Neural-network predictions for materials that may not exist

amorphous Si15Te68S17 was studied in ML-r2SCAN with HSE06's shift (remark: a learned potential made the glass; this method failed a lab check), where its estimated Tauc optical gap equals 0.70 eV.
amorphous Ge35S41In24 was studied in ML-r2SCAN with HSE06's shift (remark: a learned potential made the glass; this method failed a lab check), where its estimated Tauc optical gap equals 0.61 eV.
amorphous Y57Al43 oxynitride with 47% N was studied in ML-r2SCAN with HSE06's shift (remark: a learned potential made the glass; this method failed a lab check), where its estimated Tauc optical gap equals 3.58 eV.
Within ML-r2SCAN with HSE06's shift, a-La–Hf–Pb–Si–O (13 at.% La, 12.2 at.% Hf, 8 at.% Pb, 5 at.% Si and 61.8 at.% O) (remark: a learned potential made the glass; this method failed a lab check) is found to have an estimated Tauc optical gap of 3.77 eV.